orthorhombic Sr2Mn4Nb2ZnAu4 [No. 47] by ML-r²SCAN => states at Fermi level with spin-orbit coupling 0.552 per eV per atom
trigonal Co3RuFe4 [No. 150] by ML-r²SCAN => states at Fermi level with spin-orbit coupling 0.598 per eV per atom
SrYCo4 [P1] by ML-r²SCAN => states at Fermi level with spin-orbit coupling 0.77 per eV per atom
NiAs5Ag2 [I4/mmm] by ML-r²SCAN => states at Fermi level with spin-orbit coupling 0.420 per eV per atom
monoclinic ZrAu2Mn6 [No. 12] by ML-r²SCAN => states at Fermi level with spin-orbit coupling 0.545 per eV per atom
monoclinic Y2SiTc6P [No. 12] by ML-r2SCAN+rVV10 => states at Fermi level with spin-orbit coupling 0.71 per eV per atom
Sc6CoAs2 [P-62m] by ML-r²SCAN => states at Fermi level with spin-orbit coupling 0.564 per eV per atom
orthorhombic SmInSb2 [No. 20] by ML-r2SCAN+rVV10 => states at Fermi level with spin-orbit coupling 0.224 per eV per atom
orthorhombic Sc4NBiSb [No. 63] by ML-r²SCAN => states at Fermi level with spin-orbit coupling 0.67 per eV per atom
Y15Co9Cu3Ni2Ge6 [I-4m2] by ML-r²SCAN => states at Fermi level with spin-orbit coupling 0.473 per eV per atom
orthorhombic AgAu6Ga2 [No. 38] by ML-r²SCAN => states at Fermi level with spin-orbit coupling 0.262 per eV per atom
Hf3Pd7P4 [C2/m] by ML-r²SCAN => states at Fermi level with spin-orbit coupling 0.341 per eV per atom
orthorhombic La4CoCuSn [No. 63] by ML-r²SCAN => states at Fermi level with spin-orbit coupling 0.633 per eV per atom
monoclinic Hf4AlNLa2 [No. 10] by ML-r²SCAN => states at Fermi level with spin-orbit coupling 0.73 per eV per atom
orthorhombic Mn3Te2O4 [No. 25] by ML-r2SCAN+rVV10 => states at Fermi level with spin-orbit coupling 0.225 per eV per atom
monoclinic Zr3Ti6Cu2Ag4Sb6 [No. 12] by ML-r2SCAN+rVV10 => states at Fermi level with spin-orbit coupling 0.464 per eV per atom